Estimated by a model fitted to DFT

| Formula | Method | Remark | Ideal work of separation (W_sep) [J/m^2] |
|---|---|---|---|
| MoP₂(010)/Mg(0001) | ML-estimated r2SCAN+rVV10 | - | 1.54 |
| CaTi₂O₄(010)/Hf₂N₂S(011̄1) | ML-estimated r2SCAN+rVV10 | this method failed a lab check: work of separation | 2.08 |